Surrogate-model predictions

With surrogate r²SCAN+rVV10, we obtain for Pnma CaSnO3(100) on Pnma CaTiO3(001) a work of separation of 2.94 J/m². Calculations on Pd(111) on NbO(110) (niobium monoxide structure) with surrogate r²SCAN+rVV10 (remark: this method has passed no lab check, and failed one on pairs that react) yield a work of separation of 3.6 J/m². With surrogate r²SCAN+rVV10, we obtain for Sn2S3(001) deposited on InTaO4(010) a work of separation of 0.45 J/m². Calculations on TaON(100) deposited on BaSe(100) with surrogate r²SCAN+rVV10 yield a work of separation of 0.55 J/m². Calculations on Cmcm BaPd(010) on Fm-3m ZrB12(110) with surrogate r²SCAN+rVV10 yield a work of separation of 2.1 J/m². Calculations on Ta2AlC(0001) deposited on MoB2(10-14) with surrogate r²SCAN+rVV10 yield a work of separation of 5.11 J/m². Calculations on Fd-3m LaRu2(100) on Immm Nb3B4(101) with surrogate r²SCAN+rVV10 yield a work of separation of 4.34 J/m². Calculations on P-3m1 PtSe2(0001) on Fm-3m LaSb(100) with surrogate r²SCAN+rVV10 yield a work of separation of 0.67 J/m². With surrogate r²SCAN+rVV10, we obtain for NbB2(10-11) deposited on Ho2O3(110) (remark: this method failed a lab check: work of separation) a work of separation of 1.42 J/m². Calculations on YGa2(0001) deposited on hexagonal CdSe(0001)A with surrogate r²SCAN+rVV10 (remark: this method failed a lab check: work of separation) yield a work of separation of 2.14 J/m². With surrogate r²SCAN+rVV10, we obtain for P6/mmm AlB2(0001) on Fm-3m Ag(111) a work of separation of 2.3 J/m². Calculations on CuAl2(101) deposited on Sn2S3(001) with surrogate r²SCAN+rVV10 (remark: this method failed a lab check: work of separation) yield a work of separation of 0.91 J/m². With surrogate r²SCAN+rVV10, we obtain for Pnma CaTiO3(100) on Pnma GdAlO3(100) a work of separation of 2.96 J/m². With surrogate r²SCAN+rVV10, we obtain for Pd(111) on NbB(111) (CrB structure) (remark: this method has passed no lab check, and failed one on pairs that react) a work of separation of 4.5 J/m². With surrogate r²SCAN+rVV10, we obtain for TiSi2(010) (Cmcm) deposited on Nb5N6(10-10) a work of separation of 4.34 J/m². Calculations on YB6(111) deposited on rhombohedral Ga2O3(0001) with surrogate r²SCAN+rVV10 (remark: this method failed a lab check: work of separation) yield a work of separation of 1.52 J/m².